Predictions of a model fitted to DFT for possibly hypothetical materials (not calculations)

formula & space group & theory & formation energy [eV per atom] \\
\hline
PdRhNb6 & I4/mmm, no. 139 & ML-r2SCAN meta-GGA & -0.2 \\